These notes report only estimates from a machine-learned model of what the named methods would give, not calculations or measurements. Some random noise has been added.

The ML-r2SCAN data give the segregation energy (best interface site versus semiconductor bulk, negative values favour pile-up) for N at a site normally held by Si at the SiGe(100) face beneath a layer of ruthenium dioxide (remark: an idealized interface) as about -2.3 eV.
Q: What is the ML-r2SCAN interfacial dopant segregation energy for a single B atom replacing Ge at the interface between Ni3Ge (Cu3Au type) and germanium(110) (remark: an idealized interface)? A: -0.7 eV.
When an interstitial B atom at an interface site in the lithium/silicon(100) stack (remark: an idealized interface) is treated with ML-r2SCAN, the segregation energy (best interface site versus semiconductor bulk, negative values favour pile-up) is -3.5 eV.
System: the Zn_i defect at the junction of La5Si3 (relaxed from COD 1531377) and germanium(100) (remark: an idealized interface); functional: ML-r2SCAN; segregation energy: -2.5 eV.
System: an interface between a-Ga0.9Al0.1O1.5 and silicon(100) containing B substituting for Si (remark: an idealized interface; a learned potential made the glass); functional: ML-r2SCAN; interface segregation energy (lowest-energy interface site minus semiconductor bulk site): -0.4 eV.
ML-r2SCAN puts the best-site segregation energy (interface minus semiconductor interior) for the Ni_i defect placed at the molybdenum-on-germanium(111) interface (remark: an idealized interface) at -2.00 eV.
Here the interfacial segregation energy (energy at the preferred interface site, taking the semiconductor interior as zero) for Ti at an interstitial site located at the germanium(110)/trinickel silicide boundary (remark: an idealized interface) is given by ML-r2SCAN as about -2.8 eV.
For one Zr atom in an interstitial position where Er3Si5 (AlB2 type with ordered vacancies) meets germanium(100) (remark: an idealized interface), the ML-r2SCAN minimum segregation energy (interface minus semiconductor interior, at the most favourable site) is about -2.0 eV.
Applied to an interface between osmium (hcp) and silicon(111) containing an extra Ti atom between lattice sites (remark: an idealized interface), ML-r2SCAN gives the segregation energy as about -2.3 eV.
We consider the Be_Si substitutional defect in the interfacial region of titanium monosilicide/SiGe(110) (remark: an idealized interface), for which the ML-r2SCAN segregation energy (minimum dopant energy over interface sites minus its energy within the semiconductor) is about -1.0 eV.
ML-r2SCAN | titanium (hcp) on germanium(100) with one Be atom in place of a host Ge atom at the interface (remark: an idealized interface) | best-site segregation energy | -1.5 eV
The ML-r2SCAN prediction for the interfacial segregation energy (energy at the preferred interface site, taking the semiconductor interior as zero) of an interface between lanthanum monogermanide and germanium(110) containing Ni at an interstitial site (remark: an idealized interface) is about -1.8 eV.
Evaluating the best-site segregation energy (interface minus semiconductor interior) for nickel germanide (MnP type) on germanium(111) with substitutional P on the Ge site at the interface (remark: an idealized interface) with ML-r2SCAN gives -1.19 eV.
ML-r2SCAN puts the dopant segregation energy for an interstitial Cl atom in the interfacial region of TiNi3/silicon(111) (remark: an idealized interface) at -4.2 eV.
At the ML-r2SCAN level, the interface segregation energy (lowest-energy interface site minus semiconductor bulk site) for Ga on a host lattice site at the boundary between silicon(100) and a film of a-In0.9P0.1O1.6 (remark: an idealized interface; a learned potential made the glass) is about 0.16 eV.
We consider an interface between ScGa and SiGe(110) containing a substitutional Bi atom (remark: an idealized interface), for which the ML-r2SCAN segregation energy is about -1.6 eV.
